# Properties predicted by machine learning for known or invented materials (not calculations)

BaPrCd4 [R-3m] by ML-DFT (r2SCAN) -> formation energy from the elements -0.33 eV per atom
Zr3B4 [Immm] by ML-DFT (r2SCAN) -> bulk resistivity at room temperature 16.1 μΩ-cm
BaS(100)/tetragonal BaTiO3(110) heterointerface by ML-r2SCAN+rVV10 with HSE06 band edges -> valence-band edge of BaS above that of BaTiO3 1.58 eV
Nb6Re12W3C14 [P4/mmm] by ML-r2SCAN, quasi-harmonic to first order -> αV/3 at 300 K (r2SCAN) 5.0 ppm/K
ZrTi2As (zirconium titanium arsenide) [P63/mmc, No. 194], (20-23) facet by ML-DFT (r2SCAN) -> E_vac − EF 3.71 eV
amorphous Ge36Zr21Te18Se25 by ML-DFT (r2SCAN) (remark: a learned potential made the glass) -> low-frequency dielectric constant 23.1
B9H12AcN4O4 [P-1] by ML-hybrid DFT (HSE06) -> predicted energy band gap 5.75 eV
NiWSe4 (nickel tungsten selenide) [P2/c, No. 13], (010) facet by an ML model of the study of adsorption in HSE06+D4 (starting from r2SCAN's structures) -> ΔE_S* (HSE06+D4) 1.05 eV
Mn impurity in Ta at T = 450 K by ML-DFT (r2SCAN) -> free energy of grain boundary segregation -0.71 eV
Cu(100)/1L-SnS2 contact by ML-r2SCAN+rVV10 -> unrelaxed W_sep 3.89 J/m^2
intermetallic Y2Rh5Ga2Bi [P4/mbm, No. 127] by ML-DFT-PBEsol -> bulk modulus B0 152 GPa
PtTe2/1L-MoSe2 contact by ML-r2SCAN+rVV10 with HSE06 band edges (remark: this method failed a lab check) -> n-type Schottky barrier 0.62 eV